Calculated results with some random noise added

approximate r2SCAN gives diffusion of interstitial P in hexagonal BN (1- charge state) a 2D migration barrier in the (0 0 1) plane of 0.86 eV.
approximate r2SCAN gives Ti-vacancy-assisted migration of Ti-site Hf in rutile TiO2 (4- charge state) a migration barrier height along [0 0 1] of 2.15 eV.